Learned estimates of DFT results for real and hypothetical materials.

Compound  Symmetry  System  Method  Remark  Result
AgAlTe2  C2/c  Te on Al's site, in the growth that favours it most  ML-r²SCAN with HSE06 band edges  further charges may be stable  defect formation enthalpy with the Fermi energy at midgap 1.29 eV
Zn3Cd2GaCoS7  R3m  Co on Cd's site, in the growth that favours it most  ML-r²SCAN with HSE06 band edges  further charges may be stable  defect formation enthalpy with the Fermi energy at midgap -0.15 eV
tetragonal Cu2 Ge1 Se4 Zn1  I-42m  antimony substituting for germanium (SbGe), under the most favorable growth conditions for the defect  ML-r²SCAN with HSE06 band edges  further charges may be stable  defect formation enthalpy with the Fermi energy at midgap 1.08 eV
rhombohedral F6 Ga1 In1 Rb2  R-3  fluorine self-interstitial (F_i), under the most favorable growth conditions for the defect  ML-r²SCAN with HSE06 band edges  further charges may be stable  defect formation enthalpy with the Fermi energy at midgap 0.07 eV
orthorhombic H1 Li1 S1  Pnma  hydrogen self-interstitial (H_i), under the most favorable growth conditions for the defect  ML-r²SCAN with HSE06 band edges  further charges may be stable  defect formation enthalpy with the Fermi energy at midgap 1.75 eV
hexagonal Lu1 O19 Ta7  P-6c2  missing oxygen atom (VO), under the most favorable growth conditions for the defect  ML-r²SCAN with HSE06 band edges  further charges may be stable  defect formation enthalpy with the Fermi energy at midgap -1.03 eV
Tl3InSb2Te2Se4  P-1  Tl vacancy, in the growth that favours it most  ML-r²SCAN with HSE06 band edges  further charges may be stable  defect formation enthalpy with the Fermi energy at midgap 0.02 eV
rhombohedral Mo1 O12 Sc6  R-3  zirconium substituting for scandium (ZrSc), under the most favorable growth conditions for the defect  ML-r²SCAN with HSE06 band edges  further charges may be stable  defect formation enthalpy with the Fermi energy at midgap -0.84 eV
triclinic Ge4 S3 Se1  P-1  arsenic substituting for sulfur (AsS)  an ML model of the study of a defect (r²SCAN+rVV10, against HSE06's band edges)  further charges may be stable  defect formation energy E_f (E_F at midgap, most favorable chemical potentials) 0.46 eV
orthorhombic Hg1 Mg1 S2  Pmn2_1  magnesium self-interstitial (Mg_i), under the most favorable growth conditions for the defect  ML-r²SCAN+rVV10 with HSE06 band edges  further charges may be stable  defect formation enthalpy with the Fermi energy at midgap 1.22 eV
tetragonal Hf5 O20 Si3 Zr2  I-4  interstitial ruthenium atom (Ru_i)  an ML model of the study of a defect (r²SCAN, against HSE06's band edges)  further charges may be stable  defect formation energy E_f (E_F at midgap, most favorable chemical potentials) 4.93 eV
monoclinic Cd1 Cu2 Ge1 S2 Se2  C2  chromium substituting for germanium (CrGe)  an ML model of the study of a defect (r²SCAN, against HSE06's band edges)  further charges may be stable  defect formation energy E_f (E_F at midgap, most favorable chemical potentials) 1.20 eV
hexagonal Al1 N1  P6_3mc  silicon substituting for aluminum (SiAl)  an ML model of the study of a defect (r²SCAN, against HSE06's band edges, with one trapped carrier's self-interaction removed)  further charges may be stable  defect formation energy E_f (E_F at midgap, most favorable chemical potentials) -0.49 eV
monoclinic As3 Mg2 Sr2  C2/m  fluorine substituting for arsenic (FAs), under the most favorable growth conditions for the defect  ML-r²SCAN with HSE06 band edges  further charges may be stable  defect formation enthalpy with the Fermi energy at midgap 1.47 eV
cubic Br6 Er1 Na1 Rb2  Fm-3m  missing bromine atom (VBr), under the most favorable growth conditions for the defect  ML-r²SCAN+rVV10 with HSE06 band edges  further charges may be stable  defect formation enthalpy with the Fermi energy at midgap 0.03 eV
orthorhombic B1 Ca1 Ga1 O4  Ccc2  beryllium substituting for boron (BeB), under the most favorable growth conditions for the defect  ML-r²SCAN with HSE06 band edges  further charges may be stable  defect formation enthalpy with the Fermi energy at midgap 1.55 eV